| Compound | Space group | System | Method | Remark | (+1/0) thermodynamic transition level above the valence band edge [eV] |
|---|---|---|---|---|---|
| lutetium orthoniobate | P2/c, monoclinic | C-for-O substitution (C_O) | ML-DFT-HSE06 | further charges may be stable | 3.02 |
| Sn2IrO6 | P4_2/mnm, tetragonal | interstitial O (O_i) | ML-DFT-HSE06 | further charges may be stable | 0.31 |